* Ge4Ir3Mg2Pt (P-4m2): ML-r2SCAN meta-GGA absorption cross section per unit volume of a small sphere in water from 400 to 700 nm 17.3 μm²/μm³
* O17Si5SrY4 (P21/m): ML-r2SCAN meta-GGA intensity of the strongest infrared line 2612 km/mol
* AlCu4Ti5 (P4/mmm): ML-r2SCAN meta-GGA interband ε2 averaged over 800–2500 nm 33.9
* AsS2(510) slab (C2/m), from the bulk band edges: ML-r²SCAN+rVV10 EA 4.30 eV
* Ba3MgNb2O9 (11-20)/rhombohedral MoS2 (0001) heterostructure: ML-r²SCAN+rVV10 with HSE06 band edges conduction band offset of Ba3MgNb2O9 with respect to MoS2 1.35 eV
* SrLiAlS3 (P21/m): ML-r²SCAN + SOC hole-band spin splitting 0.00 meV
* Ti5Zr (P-1): ML-r2SCAN meta-GGA longitudinal sound velocity 5.89 km/s
* La4N2Se (R-3m): ML-r²SCAN+rVV10 Im ε_inter at ħω = 1.5 eV 9.7
* C8Pd15Re (P3m1): ML-r2SCAN meta-GGA Fermi-level density of states 0.439 per eV per atom
* FrNpTe2 (P63/mmc): ML-r²SCAN+rVV10 shifted to the HSE06 gap n at 589 nm 2.83
* Ba6Ge13Nb7Pd3Zn9 (P-4m2): ML-r2SCAN meta-GGA density of states at the Fermi level 0.334 per eV per atom
* O6Sc3Tm (R3): ML-r2SCAN meta-GGA energy offset between the first and second valence bands 0.007 eV
* Cl6FrHgPbRb (Fm-3m): ML-r²SCAN+rVV10 predicted direct band gap with SOC 2.48 eV
* FeRu3Si4 (R3): ML-r2SCAN meta-GGA Im ε_inter at ħω = 2 eV 13.4
* GaInSr3 (C2/m): ML-r2SCAN meta-GGA root mean square (RMS) electron velocity on the Fermi surface 3.37 ×10⁵ m/s
* Cu3Ge2PtRhSr10 (I4/m): ML-r²SCAN+rVV10 reflectance trough wavelength 473 nm